Compound  Symmetry  Case  Method  Remark  Result
Pm-3m PdCu3(111) on Cccm SrGa2Te4(010)  -  -  ML-r2SCAN+rVV10 with HSE06 band edges  this method failed a lab check  Schottky barrier to the conduction band -0.1 eV
orthorhombic Nb₃Ag₂TeS₆  Amm2  -  ML-r²SCAN  -  predicted energy band gap 0.0 eV
In₀.₅₆₂₅Al₀.₁₈₇₅Ga₀.₂₅As–Al₀.₆₂₅In₀.₃₇₅As heterointerface, (001) orientation, at the in-plane lattice constant of GaAs  -  -  ML-HSE06 + SOC  this method failed a lab check  valence band discontinuity ΔE_v (positive if higher in In₀.₅₆₂₅Al₀.₁₈₇₅Ga₀.₂₅As) 0.3 eV
MoIr contact to 4H-SiC(0001̄)  -  -  ML-r²SCAN  -  interface energy E_int 1.3 J/m2
monoclinic Ag₃POSe₃  Cm  tantalum at the silver position, in the growth that favours it most  ML-r2SCAN with HSE06 band edges  further charges may be stable  defect formation enthalpy with the Fermi energy at midgap 5.0 eV
rhombohedral Mo₂SiO₅  R32  nitrogen at the oxygen position  ML-HSE  further charges may be stable  (+1/0) CTL above the VBM 0.5 eV
trigonal HgSiAs₂Se₂  P3m1  -  ML-r2SCAN+rVV10  -  ΔH_f -0.1 eV atom⁻¹
VSe₂/ML BiOBr contact  -  -  ML-r2SCAN+rVV10 with HSE06 band edges  this method failed a lab check  Schottky barrier to the conduction band 0.3 eV
trigonal Y₄La₃Sr₆Sb₃S₁₀  P3̄m1  -  ML-r2SCAN+rVV10  -  ω_p 2.7 eV
Al(100)/CsICl₂(011̄2) interface, fit 3  -  -  ML-r2SCAN+rVV10 with HSE06 band edges  this method failed a lab check  Schottky barrier to the conduction band 1.7 eV
Ru on GaN(10-10)  -  -  ML-r2SCAN with HSE06 band edges  this method failed a lab check  Schottky barrier to the conduction band 1.3 eV
InGaN₂(100) [wurtzite (11-20)]/rhombohedral BaTiO₃(112̄0) interface  -  -  ML-r2SCAN+rVV10  this method failed a lab check  work of separation W_sep 1.3 J/m2
monoclinic Mg₇PuCs₂O₁₂  Pc  vanadium at the magnesium position  ML-r2SCAN with HSE06 band edges  further charges may be stable  (+1/0) CTL above the VBM 2.3 eV
Ba2Al2O5  Ima2  -  ML-HSE  -  high-frequency dielectric constant ε_∞ 3.4
technetium in silver at 450 K  -  -  ML-r²SCAN  -  GB segregation free energy 0.0 eV
hexagonal Al₃PdY₃Si₂  P6̄2m  (202̄1) slab  ML-r²SCAN  -  surface energy σ 1.3 J/m2